| Compound | Space group | Case | Functional | Formation energy of a close antisite pair [eV] |
|---|---|---|---|---|
| HfZr3P2 | I4mm | Hf_Zr–Zr_Hf double antisite, charge: 0 | ML-r2SCAN | -0.03 |
| Ba3DyHgB3O10 | Pnma | B_Ba–Ba_B double antisite, charge: 0 | ML-r2SCAN | 4.96 |
| Os3B2 | P4/mbm | B and Os on each other's sites, charge: 0 | ML-r2SCAN | 5.22 |
| Ni6Ge5 | C2/c | Ni_Ge–Ge_Ni double antisite, charge: 0 | ML-r2SCAN | 1.67 |